Approximate values from a learned model (not simulated directly)

Sr3CaSe4 (P4/mmm) by ML-r2SCAN+rVV10 → hole mass 0.79 m_e
Pt$_3$CuAg$_5$ (130) surface (Imm2, #44) by ML-r²SCAN → work function 4.78 eV
LiMg$_2$AlS$_4$ (I$\bar{4}$, #82) by ML-r²SCAN → bulk modulus 55 GPa
Ti2Si (I4/mcm), (114) surface by ML-r2SCAN+rVV10 → work function 3.98 eV